{"compound": "GaAs₁₋ₓSbₓ (x = 0.75)/InₓGa₁₋ₓSb (x = 0.1875) heterostructure, pseudomorphic on InAs(001)", "method": "ML-HSE06 with spin–orbit coupling", "remark": "this method failed a lab check", "electron barrier from the first layer into the second [eV]": 0.20}
{"compound": "InₓAl₁₋ₓP (x = 0.875)/ZnₓCd₁₋ₓS (x = 0.125) heterostructure, pseudomorphic on Ge(110)", "method": "ML-HSE06 with spin–orbit coupling", "remark": "this method failed a lab check", "electron barrier from the first layer into the second [eV]": -0.48}